Read every value below as a machine-learned estimate of what the stated method would give, not as a calculation or measurement. Some random noise has been added.

For the association energy for neutral defects (positive = bound) for the Ru-Cr pair (Ru_{i}–Cr_{Si}) in 3C-SiC, the ML-HSE06 value is 2.60 eV.
Within ML-HSE06, the binding energy E_b (positive means attraction) for neutral pair from neutral constituents for a Pt–Li defect pair (Pt_i–Li_Cd) in cadmium telluride CdTe comes to 1.3 eV.
Density functional theory with ML-HSE06 puts the binding energy of the complex (neutral defects, energy released on pairing) for Ti in an interstitial position neighboring Fe in an interstitial position in cassiterite (SnO$_{2}$) at -0.08 eV.
For an empty Se lattice site in single-layer MoSe2 after capturing an added C atom on top of the layer, the binding energy (separated minus paired, all defects neutral) at the ML-HSE06 level of theory is 3.0 eV.
ML-HSE06 predicts the binding energy (positive if they attract) (between neutral defects) for the complex formed by a vacant Cu site and B replacing Cu in cuprite cuprous oxide to be about 2.3 eV.
The binding energy (positive if they attract) (between neutral defects) for a vacancy of O next to Zn on Si's site in HfSiO4 (I41/amd), according to ML-HSE06, is 6.3 eV.
With the ML-HSE06 functional, the complex binding energy (neutral defects, energy cost of separating the pair) for Pd on W's site next to Sb on Se's site in 2H-WSe2 (P63/mmc) works out to about 0.7 eV.
The value we adopt for the ML-HSE06 binding energy (positive if they attract) (between neutral defects) of a Co interstitial defect paired with a Ru interstitial defect in h-BN is 2.47 eV.
Based on ML-HSE06, the binding energy for neutral pair from neutral constituents (positive means attraction) for F at the As position complexed with Si at the As position (F_As–Si_As) in cubic BAs is estimated at about 1.64 eV.
